## In3ScN4 [Cm]
ML-r2SCAN results
max. longitudinal piezo coefficient e: 1.10 C m⁻²

## Ba2Cr3Ni4W3O24 [I-4]
ML-r2SCAN results
max. longitudinal piezo coefficient e: 0.18 C m⁻²

## MgZnOTe [P63mc]
ML-r2SCAN results
max. longitudinal piezo coefficient e: 0.62 C m⁻²

## melilite-type Sr2ZnSi2O7
ML-r2SCAN results
max. longitudinal piezo coefficient e: 0.05 C m⁻²

## Y3FeO6 [Cmc21]
ML-r2SCAN+U and HSE06 results
max. longitudinal piezo coefficient e: 0.22 C m⁻²

## Na3Sr3GaAs4 [P63mc]
ML-r2SCAN+rVV10 and r2SCAN results
max. longitudinal piezo coefficient e: 0.37 C m⁻²

## AgMg2BS4 [I-42m]
ML-r2SCAN results
max. longitudinal piezo coefficient e: 0.29 C m⁻²

## MgGa4P4O [R3m]
ML-r2SCAN results
max. longitudinal piezo coefficient e: 0.30 C m⁻²